GeSe(001)/BaS(100) by ML-r2SCAN+rVV10 with HSE06 band edges → barrier height for holes going from the film to the substrate 1.3 eV
F6 La1 Mo1 in P21 by ML-r2SCAN+U → hole mass 24 m0
Ag4 Cu3 Ga4 in C2/m by ML-r2SCAN meta-GGA → modulus of rigidity (G) 30 GPa
Al2 Ge1 P4 Zn1(100) surface in I-4 by ML-r2SCAN+rVV10 → surface energy σ 1.3 J/m^2
Cu13 Te1 in Cmcm by ML-r2SCAN+rVV10 → compression modulus 127 GPa
non-crystalline Lu28Te72 by ML-r2SCAN+rVV10 (remark: a learned potential made the glass) → ρ 6.8 g/cm3
Sr2CdIrO6 in P21/c by ML-HSE06 hybrid DFT → estimated bandgap 1.9 eV
Bi1 Ge1 Pd5(112) surface in P4/mmm by ML-r2SCAN meta-GGA → E_ads of CO (r2SCAN) -1.7 eV
ScVO4(100) covered by Ge2Sb2Te5(0001) by ML-r2SCAN+rVV10 (remark: this method failed a lab check) → ideal work of separation 0.3 J/m^2
non-crystalline Mg0.69B0.31O1.155 by ML-r2SCAN+rVV10 (remark: a learned potential made the glass) → E 106 GPa
non-crystalline As54Ge11S8Sb27 by an ML model of a learned potential → ρ 5.1 g/cm3
cubic HfO2(110)/Ag2ZnSiO4(010) by ML-r2SCAN+rVV10 with HSE06 band edges → barrier height for holes going from the film to the substrate -0.5 eV
Pb(110)/ML WSi2N4 contact by ML-r2SCAN+rVV10 → rigid work of separation 0.3 J/m^2
C1 Co2 Zr4 in Fd-3m by ML-r2SCAN meta-GGA → ρ(300 K) 174 μΩ cm
amorphous Ta51Bi39Ti10 oxide by ML-r2SCAN with HSE06's shift (remark: a learned potential made the glass; this method failed a lab check) → estimated Tauc gap 4.0 eV
NaTa0.5Nb0.5O3–SrZr0.75Hf0.25O3 heterointerface, pseudomorphic on SrHf0.5Sn0.5O3(001) by an ML model of a dielectric-dependent hybrid with spin–orbit coupling (remark: this method failed a lab check) → barrier height for electrons going from the first layer to the second layer 2.0 eV
Al6 Ga13 In9 O42 in R32 by ML-r2SCAN meta-GGA → modulus of rigidity (G) 84 GPa
Ca3 Ge1 Mg1 N4 in Pnna by ML-r2SCAN meta-GGA → ion-clamped dielectric constant 5.2
Ag(110)/SiSe2(010) contact by ML-r2SCAN+rVV10 with HSE06 band edges (remark: this method failed a lab check) → n-SBH 0.3 eV
LiTiIO6 in R-3, interstitial Ti by ML-HSE06 hybrid DFT (remark: further charges may be stable) → (0/-) acceptor level above the valence band 3.4 eV
Ba1 Ga1 Ir1 Si2 in P4/mmm by ML-r2SCAN meta-GGA → compression modulus 94 GPa
Mg13Se7S6 in P63, (10-12) surface, from the bulk band edges by ML-HSE06 hybrid DFT → ionization energy 6.6 eV
Cu1 Ge1 O3 in C2/m, O_i by ML-r2SCAN+rVV10 with HSE06 band edges (remark: further charges may be stable) → (+/0) donor level above the valence band 1.1 eV
In5 Ru1 Zr1(110) surface in P4/mmm by ML-r2SCAN meta-GGA → surface energy σ 1.0 J/m^2